Estimates, from a fitted model

# ML-estimated band gap [electron volts]; ML-estimated polycrystalline shear modulus [GPa]; ML-estimated characteristic Debye temperature [K]; ML-estimated T_m [K]
LaFe0.42Mn0.58O3 | 0.98 65 418 2000
NdAuTeO | 1.66 27 189 1600
Cs2Cu2S3O12 | 2.93 16 261 940
YNiSbO6 | 1.74 66 479 1600
B0.99In0.01As (F-43m) | 1.79 120 642 2000
EuIn0.3Al1.7S4 | 2.66 24 285 1500
NaGe2BiO6 | 3.47 35 344 1200
Na2Cd(SnS3)2 | 2.61 11 197 900
K4CaW3O12 | 4.62 22 284 1300
Li3LaTe2O9 | 4.07 56 456 1400
Bi0.3Y2.7CuO6 | 2.01 61 427 2000
K3Al3Ge10Se23 | 2.24 13 191 890
RbHgSb0.9Bi0.1Se3 | 1.58 10 133 800
ZnAsH5O5 | 5.02 15 327 590
Sr(ClO3)2 | 7.41 12 269 630
Rb2Hg2Pd0.94Pt0.06Cl8 | 2.45 7.2 137 620
In2Ga3Bi3O12 | 2.60 49 349 1500
Sb2S0.85Se2.15 | 1.26 15 184 830
CuRbS (Cmc2_1) | 2.23 12 201 1000
Na2.85K0.15PS2Se2 | 2.99 10 220 900
K6ZnSe4 | 2.76 10 197 1100
CuNiC4As2N2 | 2.23 12 222 760
ZnCdSeO | 1.90 24 246 1400
Co3S4AsCl | 1.34 29 302 1100